| Crystal | Space group | Theory | Result |
|---|---|---|---|
| SiGeO3(110) | Pnma, #62 | ML-r²SCAN | DFT-r2SCAN adsorption energy of atomic nitrogen 1.6 eV |
| Sn6ThV2(001) | C222, #21 | ML-r²SCAN | DFT-r2SCAN adsorption energy of atomic hydrogen -0.2 eV |
| Sn3Se2(10-10) | R32, #155 | ML-r²SCAN | DFT-r2SCAN adsorption energy of atomic sulfur -0.2 eV |
| CdAg2PoSe2S2(120) | C2, #5 | ML-RPBE | DFT (RPBE) adsorption energy for H* 0.3 eV |